Machine-learning estimates for materials that may not exist (not first-principles results)

We ran ML-r²SCAN+rVV10 with HSE06 band edges on the interface between Li (110) and baddeleyite-type ZrO$_2$ (001) and found that its n-SBH is 0.6 eV.
When the interface between Ba (110) and LaAlO$_3$ (10$\bar{1}$0) is calculated with ML-r²SCAN+rVV10 with HSE06 band edges, the n-SBH is 0.7 eV.
We ran ML-r²SCAN+rVV10 with HSE06 band edges on V(110) on GaPO4(01−12) (berlinite structure) and found that its n-SBH is 2.3 eV.
We ran ML-r²SCAN+rVV10 with HSE06 band edges on the interface between Al$_3$Sc (111) and ScN (001) and found that its n-SBH is -0.4 eV.
When the interface between Li (110) and anatase-type TiO$_2$ (101) is calculated with ML-r²SCAN+rVV10 with HSE06 band edges, the n-SBH is 0.0 eV.
We ran ML-r²SCAN+rVV10 with HSE06 band edges on the interface between Au (111) and KCl (001) and found that its n-SBH is 3.8 eV.
When the interface between W (110) and SrMoO$_4$ (112) is calculated with ML-r²SCAN+rVV10 with HSE06 band edges, the n-SBH is 0.8 eV.
When the interface between Sn (100) and SnO$_2$ (101) is calculated with ML-r²SCAN+rVV10 with HSE06 band edges, the n-SBH is -0.2 eV.